| Compound | Space group | System | Theory | Result |
|---|---|---|---|---|
| Zn2FePdO6 | R3 | - | ML-r2SCAN+U | hydrostatic bulk modulus 184 GPa |
| La2SiGeO7 | P-42m | at 300 K | ML-r2SCAN meta-GGA | lattice thermal conductivity 4 W/(m K) |
| Y3TiO6 | Ia-3 | - | ML-r2SCAN+U and HSE06 | strongest infrared line 329 cm-1 |
| ordered ScGa0.8Al0.2 | P4/mmm | - | ML-r2SCAN meta-GGA | permittivity at 633 nm (ε1) -2 |
| TaNb2S6 | C2/m | - | ML-r2SCAN+rVV10 | unscreened plasma energy of free electrons 3.2 eV |
| Ni4RuGe2Mg | R-3m | - | ML-r2SCAN meta-GGA | sunlight absorbed by an opaque piece 42 % |
| SiIrS4 | C2/m | - | ML-r2SCAN+rVV10 | highest plasma frequency 2.9 eV |
| B22H26Br2N2O2 | P-1 | - | ML-r2SCAN+rVV10 | minimum lattice thermal conductivity 0.82 W/(m K) |